Learned estimates of DFT results for possibly hypothetical materials (not first-principles results)

Si3Pb2O10 [P6322] by ML-r2SCAN+U and HSE06 → electronic contribution to the dielectric constant 3.5
Ti<sub>2</sub>Si<sub>3</sub> (010) surface [Cmcm, no. 63] by ML-DFT-r2SCAN → work function 4.3 eV
gallium-arsenic-sulfur glass (30 at.% Ga, 16 at.% As and 54 at.% S) by ML-r2SCAN+D3 (remark: a learned potential made the glass) → predicted energy gap excluding band tails 2.1 eV
LaIr2 [P6/mmm], (10-12) surface by ML-DFT-r2SCAN → work function 3.4 eV
Pd(111)–Li<sub>3</sub>PO<sub>4</sub>(110) (lithiophosphate type) interface by ML-r2SCAN+rVV10 (remark: this method failed a lab check) → work of separation 0.7 J/m²
Sc<sub>3</sub>Se<sub>5</sub> [P1, no. 1] by ML-DFT-r2SCAN → hole effective mass m<sub>p</sub>* 0.8 mₑ
Sc<sub>3</sub>TaO<sub>7</sub> [C222<sub>1</sub>, no. 20], missing O atom, in the growth that favours it most by ML-r2SCAN with HSE06 band edges (remark: further charges may be stable) → ΔH<sub>f</sub> (E<sub>F</sub> = E<sub>VBM</sub> + E<sub>g</sub>/2) -1.2 eV
VPd<sub>3</sub>/ZnS(001) by ML-r2SCAN with HSE06 band edges (remark: this method failed a lab check) → φ<sub>Bn</sub> 1.4 eV
PbAlVO<sub>4</sub> [P4<sub>1</sub>22, no. 91], at 300 K by ML-r2SCAN+U → isotope-pure lattice thermal conductivity (LTC) 4 W/(m·K)
interface of Cd<sub>0.3125</sub>Zn<sub>0.6875</sub>Se with Zn<sub>0.75</sub>Cd<sub>0.1875</sub>Mg<sub>0.0625</sub>Se, (001) orientation, at the in-plane lattice constant of Zn<sub>0.875</sub>Cd<sub>0.125</sub>Se by ML-HSE06 with spin–orbit coupling (remark: this method failed a lab check) → VBO (first layer − the second layer) 0.1 eV
CaNi<sub>2</sub>Si<sub>2</sub> (10-14) surface [R-3m, no. 166] by ML-DFT-r2SCAN → E<sub>surf</sub> 1.2 J/m²
ScIrGe [Pnma, no. 62] by ML-DFT-r2SCAN → ρ(300 K) 67 μΩ cm